Estimates for ideal, clean interfaces

ML-r2SCAN+rVV10 predicts that hafnium tritelluride (001) deposited on Zr5Si3(10-11) has a work per unit area to separate the interface into two free surfaces of 2.2 J m-2.

ML-r2SCAN+rVV10 gives P3112 V6C5(0001) on R-3 BaSnF6(11-20) (remark: this method failed a lab check: work of separation) a work per unit area to separate the interface into two free surfaces of 1.2 J m-2.

ML-r2SCAN+rVV10 gives ScPt(110) deposited on NdCd(111) a work per unit area to separate the interface into two free surfaces of 2.13 J m-2.

ML-r2SCAN+rVV10 gives yttrium dodecaboride (110) deposited on iridium trifluoride (01-12) (remark: this method failed a lab check: work of separation) a work per unit area to separate the interface into two free surfaces of 2.47 J m-2.